# Estimates from a network trained on simulations

ML-RPBE run on RbZnTe in P-6m2, (0001) surface finished: work function = 1.58 eV
ML-r²SCAN+rVV10 with HSE06 band edges run on ZrSe2 monolayer in contact with WSi2(110) (remark: this method failed a lab check) finished: electron barrier = 0.30 eV
ML-r²SCAN0 run on orthorhombic Sr2GeO4 in Pnma, orthorhombic finished: static permittivity = 7.8
ML-r²SCAN with HSE06 band edges run on V5Si3 contact to InAs(001) (remark: this method failed a lab check) finished: electron barrier = -0.36 eV
ML-RPBE run on orthorhombic TaMn3B4 in Pmm2, orthorhombic, (111) facet finished: adsorption energy of N by RPBE = -0.89 eV
ML-DFT-r2SCAN run on LaIr2 contact to α-Ga2O3(0001) finished: interface energy = -1.31 J/m²
ML-r²SCAN+rVV10 run on L21 Co2FeAl(111)/cubic TaN(100) (remark: this method failed a lab check) finished: work of separation = 3.66 J/m²
ML-r²SCAN and HSE06 run on Ag2As2O7 in C2/c finished: static permittivity = 8.0